Rough figures, taken from calculations and perturbed at random

With approximate r2SCAN, we obtain for Cr_int with charge 0 in SiC [P63mc] (4H) (remark: At the highest saddle the closed shell isn't the lowest electronic state; If the spin changes on the way, to 2 unpaired electrons, the barrier in r2SCAN in the smaller cell could be as low as 3.01 eV; If the spin changes on the way, to 4 unpaired electrons, the barrier in r2SCAN could be as low as 2.60 eV; If the spin changes on the way, to 4 unpaired electrons, the barrier in HSE06 could be as low as 2.50 eV) a hopping barrier for long-range diffusion (within the (0 0 1) plane) of 3.27 eV. Calculations on N on the O site paired with a O vacancy in the -1 charge state in HfO2 (polar orthorhombic) with approximate r2SCAN (remark: The program warned of excitonic_instability at the lowest form or on the highest hop, so an electronic state may not be the lowest; At the highest saddle the closed shell isn't the lowest electronic state; If the spin changes on the way, to 2 unpaired electrons, the barrier in HSE06 could be as low as 3.03 eV) yield a long-range migration barrier (along [0 0 1]) of 2.66 eV. Calculations on N_i with charge 0 in diamond (unpaired electrons: 1) with approximate r2SCAN yield a rate-limiting migration barrier (in all three dimensions) of 2.07 eV. Calculations on the -2 state of Ga-site Si with an adjacent Ga vacancy in zinc-blende GaP with approximate r2SCAN yield an activation energy for migration (in all three dimensions) of 2.71 eV. With approximate r2SCAN, we obtain for the interstitial K atom, q = +1 in Si (diamond-cubic) a migration barrier (in all three dimensions) of 1.44 eV. Calculations on Cu substituting Zr and migrating via a Zr vacancy in ZrN [Fm-3m] (rock-salt) with approximate r2SCAN yield a kinetic barrier to long-range diffusion (in all three dimensions) of 2.83 eV. Calculations on Mn interstitial in the +1 charge state in Cu2O (cuprite, unpaired electrons: 4) with approximate r2SCAN (remark: In r2SCAN a form with the displaced host atom further from the guest, or the host further rearranged, lies up to 0.3 eV below the lowest compact form) yield a long-range migration barrier (in all three dimensions) of 0.94 eV. With approximate r2SCAN, we obtain for C atom at an interstitial site [-2] in AlAs [F-43m] (zinc-blende) a migration barrier (in all three dimensions) of 0.58 eV. With approximate r2SCAN, we obtain for As(i) in charge state -1 in wurtzite BeO a migration barrier (in all three dimensions) of 1.16 eV. Calculations on diffusing S interstitials carrying total charge +2 in La2O3 [P-3m1] (hexagonal) with approximate HSE06 yield a diffusion barrier (within the (0 0 1) plane) of 0.99 eV. With approximate r2SCAN, we obtain for interstitial Ta in the +2 charge state in θ-Al2O3 (unpaired electrons: 1) a kinetic barrier to long-range diffusion (along [0 0 1]) of 1.64 eV. With approximate r2SCAN, we obtain for Ca atom at an interstitial site, q = +2 in zinc-blende CdTe a migration enthalpy (in all three dimensions) of 1.16 eV. With approximate r2SCAN, we obtain for In(i) in the +3 charge state in rutile GeO2 (remark: In r2SCAN a form with the displaced host atom further from the guest, or the host further rearranged, lies up to 0.5 eV below the lowest compact form) a long-range migration barrier (along [0 0 1]) of 0.17 eV. With approximate r2SCAN, we obtain for migration of interstitial carbon in SrTiO3 [I4/mcm] (tetragonal, charge +4) a migration barrier (in all three dimensions) of 1.57 eV. Calculations on Ni_Au bound to a nearest-neighbour Au vacancy in Au [Fm-3m] (fcc) with approximate r2SCAN (remark: 2 of the search's elastic bands or relaxations gave no result, which could hide a lower path) yield a rate-limiting migration barrier (in all three dimensions) of 1.39 eV. Calculations on interstitially diffusing S, q = 0 in GaN [P63mc] (wurtzite) with approximate r2SCAN yield a kinetic barrier to long-range diffusion (within the (0 0 1) plane) of 1.7 eV.